These calculated values have been blurred a little, so none is exact

| Compound | Space group | System | Method | Remark | Result |
|---|---|---|---|---|---|
| Y3Al5O12 | - | interstitial Ti atom in the +2 charge state, garnet, unpaired electrons: 2 | approximate r2SCAN | - | energy barrier for diffusion (excluding formation) (in all three dimensions) 0.82 eV |
| c-Si | - | Au on the Si site paired with Sn substituting for Si | approximate HSE06 | - | energy released by the reaction Au_Si(+1) + Sn_Si(0) → Au_Si–Sn_Si(+1) 0.78 eV |
| α-quartz SiO2 | - | S_O-Cu_i complex | approximate HSE06 | the host may rearrange around S_O–Cu_i(-1) | CBM-referenced depth of ε(+1/-1) 2.42 eV |
| θ-Al2O3 | - | substitutional N on the O sublattice | approximate HSE06 | - | ε(+3/+2) − E_V 0.06 eV |
| rhombohedral LaAlO3 | R-3c | F-on-O substitution in the first coordination shell of a vacancy left by a missing La atom | approximate HSE06 | - | ε(0/-1) above the valence band maximum 0.44 eV |
| hexagonal GaN | - | H atom at an interstitial site beside substitutional Sn on the Ga sublattice | approximate HSE06 | - | +2/0 ionization level above the VBM 1.97 eV |
| 4H-SiC | - | sulfur in place of one carbon atom beside substitutional phosphorus on the carbon sublattice | approximate HSE06 | - | binding energy (positive if they attract) (Fermi level at the conduction band's bottom) 0.29 eV |
| monoclinic zirconia | - | vanadium diffusing interstitially, q = +5 | approximate r2SCAN meta-GGA | - | migration energy barrier along the [1 0 1] direction 2.16 eV |
| C | Fd-3m | complex of the S-on-C substitution and the As-on-C substitution at nearest-neighbour separation | approximate HSE06 | - | complex binding energy for total charge +2 -1.91 eV |
| Si2N2O | Cmc21 | nearest-neighbour configuration of the Al-on-Si substitution and the V_O defect | approximate HSE06 | - | fixed-charge binding energy for Al_Si(-1) + v_O(+2) → Al_Si–v_O(+1) 2.21 eV |
| rhombohedral YOF | - | 0 state of mobile interstitial He | approximate HSE06 | - | activation energy for migration (within the (0 0 1) plane) 1.95 eV |
| MgO | Fm-3m | Ga on the Mg site paired with Sc in place of one Mg atom | approximate HSE06 | - | binding energy of the complex formed via Ga_Mg(-1) + Sc_Mg(0) → Ga_Mg–Sc_Mg(-1) 0.46 eV |
| ZnSe | - | S_Se with a neighbouring V_Se [+2], zinc-blende | approximate HSE06 | - | energy barrier for diffusion (excluding formation) (in all three dimensions) 2.08 eV |
| zinc-blende ZnTe | - | nearest-neighbor pair of a Te vacancy and Cl on the Te site | approximate HSE06 | v_Te can rearrange into a lower defect | reaction energy gain for Cl_Te(+1) + v_Te(+2) → Cl_Te–v_Te(+3) -0.8 eV |
| cubic Y2O3 | - | nearest-neighbour configuration of substitutional Zr on the Y site and the Ca_Y substitutional defect | approximate HSE06 | - | binding energy (positive if they attract) (Ca_Y(0) + Zr_Y(+1) → Ca_Y–Zr_Y(+1)) -0.1 eV |
| monoclinic HfO2 | P21/c | Lu on Hf's site next to Sc on Hf's site | approximate HSE06 | the host may rearrange around Lu_Hf–Sc_Hf(+1) | +1/0 thermodynamic level (from VBM) 0.56 eV |